Predictions of a model fitted to DFT for known or invented materials:

When Cu12Si3MoO12 (Pmm2) is calculated with ML-r2SCAN (remark: without LO-TO splitting), the highest-frequency Γ mode without LO–TO splitting is 989 cm^-1.